ML-DFT (r2SCAN) predicts that YRh4FeIn2 (#123) has a reflectance at 650 nm of 53.7 %.